Learned estimates of DFT results for possibly hypothetical materials (not simulated directly):

We ran an ML model of a learned potential on amorphous Si55Al26Ta19 oxide and found that its ρ_mass is 3.3 g/cc.
When amorphous Ge₃₉Se₄₇Si₁₄ is calculated with an ML model of a learned potential, the ρ_mass is 4.2 g/cc.
We ran an ML model of a learned potential on amorphous Ta₀.₆₄Al₀.₃₆O₂.₁₄ and found that its ρ_mass is 5.7 g/cc.
When amorphous Si₀.₆₄Ta₀.₂₃Al₀.₁₃O₂.₀₅ is calculated with an ML model of a learned potential, the ρ_mass is 3.3 g/cc.
We ran an ML model of a learned potential on amorphous Si₀.₅₈Y₀.₂₂Ta₀.₂OxNy (N/(N+O) = 0.26) and found that its ρ_mass is 4.4 g/cc.
When amorphous Sb53Al47 oxynitride with 32% N is calculated with an ML model of a learned potential, the ρ_mass is 4.5 g/cc.
We ran an ML model of a learned potential on amorphous Si87Ta10Y3 oxide and found that its ρ_mass is 2.7 g/cc.
We ran an ML model of a learned potential on amorphous La₀.₄₁Y₀.₃₆Si₀.₂₃O₁.₆₁₅ and found that its ρ_mass is 5.1 g/cc.